Rough figures, taken from calculations and perturbed at random

## 4H-SiC, nearest-neighbor pair of a Sc atom occupying a Si site and Sc at a Si site
approximate HSE06 results
remark: at or just beyond a band edge in HSE06
+1/0 level relative to the VBM: -0.19 eV

## wurtzite GaN, 1NN complex of Sn occupying one Ga site with the V_N defect
approximate HSE06 results
defect-pair binding energy for Sn_Ga(+1) + v_N(-1) → Sn_Ga–v_N(0): 1.64 eV

## Ir, mobile interstitial He, fcc
approximate r2SCAN results
migration barrier (in all three dimensions): 0.36 eV

## GaSb (F-43m), mobile interstitial Zn carrying total charge 0, zinc-blende
approximate r2SCAN results
remark: At the lowest form or the saddle a carrier is only weakly bound, and spreads over much of the supercell
kinetic barrier to long-range diffusion (in all three dimensions): 0.93 eV

## monoclinic ZrO2, Hf_Zr-Mg_Zr pair
approximate HSE06 results
remark: the host may rearrange around Hf_Zr–Mg_Zr(+1)
thermodynamic charge transition level (+1/0) from the valence band: 0.63 eV

## diamond cubic Si, Te on the Si sublattice next to one Ga atom in place of a host Si atom
approximate HSE06 results
binding energy for Ga_Si(-1) + Te_Si(+2) → Ga_Si–Te_Si(+1): 1.25 eV

## zinc-blende AlAs (F-43m), Be_Al-V_As complex
approximate HSE06 results
(0/-1) level measured from the valence band maximum: 1.86 eV

## c-In2O3, C occupying one O site immediately neighbouring Sn substituting for In
approximate HSE06 results
remark: C_O–Sn_In(+5) may not be converged; the host may rearrange around C_O(+4)
energy lowering upon pairing, C_O(+4) + Sn_In(+1) → C_O–Sn_In(+5): -0.77 eV

## rutile TiO2 (P42/mnm), one Nb atom in place of a host Ti atom next to a single H interstitial
approximate HSE06 results
remark: sensitive to the host's soft mode
binding energy with pair and constituents neutral: 0.15 eV

## monoclinic Ga2O3, 1NN complex of the Zr-on-Ga substitution with substitutional Fe on the Ga site
approximate HSE06 results
location of ε(+1/0) above the valence band edge: 3.48 eV

## α-Al2O3, complex of Zn substituting for Al and Mg at a site normally held by Al at nearest-neighbour separation
approximate HSE06 results
thermodynamic charge transition level (-1/-2) from the valence band: 1.43 eV

## cubic BN, vacancy of B next to a vacancy of N
approximate HSE06 results
+2/+1 level, VBM-referenced: 1.26 eV

## SrTiO3 (I4/mcm), Au in interstitial configuration with charge +1, tetragonal
approximate HSE06 results
activation energy for migration (in all three dimensions): 1.5 eV

## rhombohedral LaAlO3, Ca on La's site next to Sr on La's site
approximate HSE06 results
Fermi-level-dependent binding energy at mid-gap: 0.05 eV

## alpha-quartz SiO2 (P3221), As_Si-Ga_Si pair
approximate HSE06 results
binding energy of the -2 complex: -0.72 eV

## cubic Y2O3 (Ia-3), nearest-neighbour pair of substitutional Al on the Y site and the Hf_Y substitutional defect
approximate HSE06 results
binding energy with pair and constituents neutral: 0.14 eV

## monoclinic HfO2 (P21/c), nearest-neighbour pair of a vacancy on the O sublattice and one In atom in place of a host Hf atom
approximate HSE06 results
energy of the +1/-1 transition above the valence band top: 3.86 eV

## zinc-blende GaAs (F-43m), In_Ga-V_As complex
approximate HSE06 results
-1/-2 level, VBM-referenced: 1.35 eV

## GaP (F-43m), Y_Ga-V_Ga pair [-3], zinc-blende
approximate r2SCAN results
migration energy (in all three dimensions): 1.96 eV

## cubic InP (F-43m), Sn on the In sublattice paired with a single C atom replacing P at nearest-neighbour distance
approximate HSE06 results
binding energy with pair and constituents neutral: 2.42 eV

## α-SnO, 1NN complex of a single Na atom replacing Sn with Na at a site normally held by Sn
approximate HSE06 results
binding energy (positive if they attract) (Na_Sn(-1) + Na_Sn(-1) → Na_Sn–Na_Sn(-2)): -0.4 eV

## SiGe, ordered as zinc blende (the real alloy is random), substitutional B on the Si sublattice next to a F_i interstitial
approximate HSE06 results
remark: B_Si–F_i(0) can rearrange into a lower defect; B_Si–F_i can rearrange into a lower defect; B_Si(-1) can rearrange into a lower defect; F_i(+1) can rearrange into a lower defect; F_i can rearrange into a lower defect
binding energy with the Fermi level at the valence band's top: 0.54 eV

## diamond-cubic Ge (Fd-3m), Sn_Ge-H_i complex
approximate HSE06 results
ε(+1/-1) − E_V: 0.58 eV

## C (Fd-3m), Ge on C's site next to interstitial C
approximate HSE06 results
remark: Ge_C–C_i(-2) may not be converged
CBM-referenced depth of ε(-1/-2): 0.51 eV

## rutile SnO2, Zr_int in charge state +4
approximate r2SCAN results
activation energy for migration (along [0 0 1]): 1.6 eV

## zinc-blende ZnTe, V_Zn defect and Al at a site normally held by Zn side by side
approximate HSE06 results
E_B (neutral): 2.49 eV

## wurtzite BeO, nearest-neighbor pair of fluorine at an oxygen site and boron on the beryllium site
approximate HSE06 results
remark: B_Be–F_O(-3) can rearrange into a lower defect; B_Be–F_O can rearrange into a lower defect
E_C − ε(-2/-3): 2.19 eV

## hafnon, HfSiO4, nearest-neighbour configuration of substitutional Si on the Hf site and the Si_Hf substitutional defect
approximate HSE06 results
fixed-charge binding energy (q = -2): 3.24 eV

## zinc-blende ZnS (F-43m), complex of aluminum at a zinc site and a vacancy on the sulfur site
approximate HSE06 results
ε(+1/-1) above the valence band maximum: 2.43 eV

## wurtzite AlN (P63mc), Ge_Al-Zn_Al complex
approximate HSE06 results
transition level for 0/-2 relative to the VBM: 4.84 eV

## hexagonal La2O3 (P-3m1), N substituting for O directly beside Hf occupying one La site
approximate HSE06 results
remark: the host may rearrange around Hf_La–N_O(+6); Hf_La–N_O(+6) may not be converged; the host may rearrange around N_O(+5); N_O(+5) may not be converged
pair binding energy at total charge +6: 0.52 eV

## β-Si3N4 (P63/m), Mg_Si-O_i pair
approximate HSE06 results
remark: Mg_Si–O_i(0) can rearrange into a lower defect; Mg_Si–O_i can rearrange into a lower defect
energy of the 0/-1 transition below the conduction band bottom: 5.39 eV